Within ML-r2SCAN meta-GGA, a dilute Cu impurity in ω-hafnium is found to have a heat of solution with respect to the pure elemental solute of 0.66 eV.
MnAgAl (#74) was studied in ML-r2SCAN meta-GGA, where its shear modulus equals 57 GPa.
the ZnSb2O6(100)/TiPtGe(110) heterojunction, coincidence cell 2 was studied in ML-r2SCAN+rVV10 with HSE06 band edges, where its valence band offset of ZnSb2O6 with respect to TiPtGe equals -2.69 eV.
the In0.5Ga0.5As/In0.0625Al0.9375As heterojunction, pseudomorphic on GaAs(001) was studied in ML-HSE06 + SOC (remark: this method failed a lab check), where its valence band offset of In0.5Ga0.5As with respect to In0.0625Al0.9375As equals 0.67 eV.